# Estimates from a network trained on simulations for possibly hypothetical materials

| Formula | Space group | Functional | Predicted onset above band gap [eV] |
|---|---|---|---|
| orthorhombic CsLiThS3 | Cmcm, orthorhombic | ML-r2SCAN+rVV10 shifted to the HSE06 gap | 0.244 |
| triclinic Ge3(AsO4)F3 | P1, triclinic | ML-r2SCAN shifted to the HSE06 gap | 0.114 |
| trigonal Nb3OCl7 | P3m1, trigonal | ML-r2SCAN+rVV10 shifted to the HSE06 gap | 0.007 |
| orthorhombic (H3O)CaCl3 | Pnma, orthorhombic | ML-r2SCAN+rVV10 shifted to the HSE06 gap | 0.121 |